Estimates, from a fitted model

ML-estimated highest Raman-active frequency [THz]:
Cs2Pr2Cl6 is 6.93
ZrNbB4 is 24.1
CuTlF3 is 14.6
Ce2VCrO6 is 19.7
Zn4Bi6Te3Se4S6 is 8.45
K2Rb4Ga2SF16 is 21.1
K9Nd3I19Cl3 is 5.58
Na2Tl3TeIF8 is 14.0
Ruddlesden-Popper Rb3Cd2Cl7 is 7.80
LaHoSbP is 7.48
YZn3Sb0.15As2.85 is 7.43
ZnPd2Se3 is 7.61
CsSeCP is 47.1
RbTa7Ge3O24 is 30.4
Ag2Co(MoO4)2 is 26.2
GeRhZn is 8.05
CsPdC2 is 64.3
EuBaO3 (space group P63cm) is 17.1
Cs2Ni3S4 is 12.3
Hf0.01Zr0.99SiO4 is 30.1
Ni2H3NO6 (space group P-62m) is 90.6
RbB2Pd (space group P42/mmc) is 40.4
CoH5S2N2O5 is 89.5
Co0.4Cu0.6Fe2O4 is 20.3
Ba3B2Pd3P3 is 27.1
Li4HgP2 is 13.1
CsRb7Pt3I20 is 5.54
ScTiTaO6 (space group Pbcn) is 26.1
Fe3B2O6 is 39.5
Tb3Zn2SiAs3O16 is 29.9
Zn0.1Sr0.9AlGeH is 36.6
Ge6H10O11 is 74.4